These calculated values have been blurred a little, so none is exact.

Approximate r²SCAN | the Cl-Ga pair (ClO–GaAl) in α-alumina | lowest calculated energy vs. the NN pair (charge +1, separation 4.16 Å) | about 0.3 eV
Result for bismuth(0001) deposited on rutile-structured titanium dioxide (101) (remark: this method failed a lab check: a work of adhesion's change between two substrates), approximate r²SCAN+rVV10 level, work of interfacial separation per unit area: about 0.9 J/m^2.
Within approximate r²SCAN+rVV10 with HSE06 band edges, the barrier height for holes going from the bottom layer to the top layer for the 2D heterostructure bismuth oxychloride/WTeS (remark: this method failed a lab check: barrier for holes) comes to about 2.38 eV.
System: the Cl-Ge pair (ClO–GeAl) in corundum (alumina); functional: approximate r²SCAN; lowest calculated energy vs. the NN pair (charge +2, separation 3.43 Å): -0.5 eV.
The approximate r²SCAN value of the lowest calculated energy vs. the NN pair (charge -2, separation 3.86 Å) for the Ca-N pair (CaAl–NO) in α-alumina (R-3c) is about -0.44 eV.
